Surrogate-model predictions

Q: What does ML-HSE06 give for an As_Hf substitution paired with yttrium substituting for hafnium in HfO2 (Pca21)?
A: The binding energy (positive if they attract) (As_Hf(-1) + Y_Hf(-1) → As_Hf–Y_Hf(-2)) is 0.03 eV.